Surrogate-model predictions

Task: estimate the surrogate HSE06 result for the 1NN complex of C substituting for O with one Nb atom in place of a host Hf atom in ferroelectric orthorhombic HfO2 (remark: shallow levels aren't counted).
Answer: ε(+7/+5) − E_V 1.95 eV